BaBiFS$_2$ [P4/nmm] was studied in ML-r2SCAN+rVV10, where its density equals 5.85 g/cm³. Within ML-r2SCAN, CaNaSi$_4$ [R-3m] is found to have a density of 2.19 g/cm³. Within ML-r2SCAN, In14MoSn [Amm2] is found to have a density of 7.42 g/cm³. Within ML-r2SCAN+rVV10, BaCa2Zn2Ge2 [R-3m] is found to have a density of 4.53 g/cm³.